Machine-learning estimates, not calculations

ML-predicted HSE06 run on ZrSiO4 (I41/amd), Sn_Si substitutional defect and the Hf_Si substitutional defect side by side finished: binding energy when E_F lies at the valence band's top = 0.02 eV
surrogate HSE06 run on low quartz (SiO2), I-on-O substitution as a nearest neighbour of the C_O substitutional defect (remark: shallow levels aren't counted) finished: transition level for +3/+2 relative to the VBM = 1.07 eV
ML-HSE06 run on 4H-SiC, Mn_Si-Cr_i pair (remark: shallow levels aren't counted) finished: ε(+1/0) referenced to the valence band edge = 1.54 eV
ML-estimated HSE06 run on diamond cubic Si (Fd-3m), nearest-neighbor pair of a Na atom at an interstitial site and a Cu atom at an interstitial site (remark: shallow levels aren't counted) finished: transition level above valence band (+1/0) = 0.95 eV
ML-HSE06 run on wurtzite GaN, one Ca atom in place of a host Ga atom with substitutional Te on the N site as its nearest neighbour finished: binding energy with the Fermi level at mid-gap = 0.59 eV
ML-predicted HSE06 run on bulk 2H-MoS2, W on Mo's site next to interstitial Li finished: E_B (neutral) = -0.13 eV
estimated HSE06 run on wurtzite AlN, Mo on Al's site next to Nb on Al's site (remark: shallow levels aren't counted) finished: -1/-2 ionization level above the VBM = 5.37 eV
ML-r2SCAN run on TiO2 (I41/amd), Zn migration by the interstitial mechanism, anatase, charge 0 finished: migration energy = 0.73 eV
ML-HSE06 run on zinc-blende InP (F-43m), complex of one Re atom in place of a host In atom and a single Li atom replacing In at nearest-neighbour separation (remark: shallow levels aren't counted) finished: thermodynamic 0/-1 level above the valence band = 1.13 eV
surrogate HSE06 run on bixbyite In2O3, complex of strontium in place of one indium atom and a fluorine interstitial (remark: shallow levels aren't counted) finished: thermodynamic 0/-1 level above the valence band = 0.89 eV
surrogate HSE06 run on rhombohedral LaAlO3, sodium in place of one lanthanum atom beside silver in place of one lanthanum atom (remark: shallow levels aren't counted) finished: distance of the -1/-2 level below the conduction band = 4.55 eV
ML-predicted HSE06 run on zinc-blende GaSb, Na_i-Ni_i complex finished: pair binding energy (Na_i(+1) + Ni_i(0) → Na_i–Ni_i(+1)) = 0.06 eV
ML-predicted HSE06 run on litharge-type SnO, S interstitial in charge state +2 finished: migration barrier = 1.16 eV
estimated r2SCAN run on Si2N2O (Cmc21), iodine migration by the interstitial mechanism, orthorhombic, charge +3 finished: kinetic barrier to long-range diffusion = 1.17 eV
ML-HSE06 run on wurtzite ZnO, complex of a vacancy on the Zn site and interstitial Li finished: neutral binding energy = 3.62 eV
estimated HSE06 run on α-Al2O3, Cl_O-P_O pair finished: binding energy (positive if they attract) (Cl_O(+1) + P_O(+2) → Cl_O–P_O(+3)) = -0.05 eV